Surrogate-model predictions

Crystal  Method  Remark  Work of separation [J/m²]
TiN (001)/MnP-structured NiGe (011) interface  ML-estimated r2SCAN+rVV10  this method has passed no lab check, and failed one on pairs that react  1.47
Pm-3m NbIr3(110) on P6/mmm YSi2(10-11)  ML-estimated r2SCAN+rVV10  -  4.29
orthorhombic YSi (111)/monoclinic Al$_{2}$O$_{3}$ (100) interface  ML-estimated r2SCAN+rVV10  this method failed a lab check: work of separation  0.59
cubic TaC (100)/ferroelectric orthorhombic HfO$_{2}$ (100) interface  ML-estimated r2SCAN+rVV10  this method failed a lab check: work of separation  1.91